Learned estimates of DFT results for real and hypothetical materials (not calculations):

crystal & symmetry & functional & estimated band-gap energy [eV] \\
\hline
C24H22ClNO3 & P1 & ML-HSE06 & 3.80 \\
Ir2Te3 & P-3m1 & ML-HSE06 & 0.00 \\
La5Cd4Ag5Ge6Se20 & P-4 & ML-HSE06 & 1.52 \\
KZrScSiAsSe4 & R3m & ML-QSGW & 0.99 \\
Sb2Tc2O7 & R-3m & ML-HSE06 & 1.72 \\
Fr3Zr2Bi3MoO13 & C2/c & ML-DD-RSH-CAM with spin-orbit coupling & 4.60 \\
ScSb3S6 & P2_1/m & ML-DD-r2SCANH with spin-orbit coupling & 1.43 \\
IBr3F12 & Pnma & ML-HSE06 & 4.13 \\